Properties predicted by machine learning for possibly hypothetical materials (not first-principles results):

ML-r²SCAN run on Cs7KCu4Se8O32 (P21212) finished: elastic modulus = 31.4 GPa
ML-r2SCAN with HSE06's shift run on amorphous Si39W33B28 oxynitride with 35% N (remark: a learned potential made the glass; this method failed a lab check) finished: n at 633 nm = 1.913